Surrogate-model predictions

Compound	Space group	System	Theory	Migration energy [eV]
Ni	Fm-3m	N_Ni + V_Ni complex, fcc	surrogate r2SCAN	1.25